# Surrogate-model predictions for materials that may not exist

ML-r²SCAN+rVV10 run on amorphous B47Si35Ti18 oxide (remark: a learned potential made the glass) finished: modulus of elasticity = 44.0 GPa